Estimates for ideal, clean interfaces

ML-estimated r²SCAN+rVV10 run on copper antimony disulfide (001) [Pnma] on tin monoxide (001) [P4/nmm] finished: ideal work of separation (W_sep) = 0.4 J m⁻²
ML-estimated r²SCAN+rVV10 run on sodium(100) [Im-3m] on aluminum fluoride (11-20) [R-3c] (remark: this method failed a lab check: work of separation) finished: ideal work of separation (W_sep) = 0.7 J m⁻²